Please note that all values here are machine-learned estimates of the indicated method's results, not actual calculations or measurements. Some random noise has been added.

For the 1NN complex of an extra Pd atom between lattice sites with an extra Ag atom between lattice sites in GaAs (remark: all defects neutral), ML-HSE06 gives the pair binding energy as 0.90 eV.
Here the defect binding energy (pair and separate parts all uncharged, positive means bound) for an interstitial O atom captured by a vacancy left by a missing O atom in SrTiO3 is given by ML-HSE06 as about 6.4 eV.
For one Na atom in place of a host Si atom paired with Zr substituting for Si at nearest-neighbour distance in Si2N2O, ML-HSE06 gives the neutral binding energy (referenced to the two isolated neutral defects, positive if pairing is favoured) as 0.3 eV.
For reference, the ML-HSE06 binding energy for the Sb monovacancy and Ti on the Ga sublattice in adjacent positions in the GaSb lattice (remark: all defects neutral) is 1.4 eV.
The ML-HSE06 data give the pair stabilization energy (energy saved by combining two neutral defects into a neutral complex) for one Zn atom in an interstitial position and As substituting for S side by side in MoS2 (P63/mmc) as 1.8 eV.
For an adsorbed W atom as a nearest neighbour of the F_S substitutional defect in monolayer WS2, the complex binding energy (sum of the two neutral formation energies minus that of the neutral pair) at the ML-HSE06 level of theory is 2.4 eV.
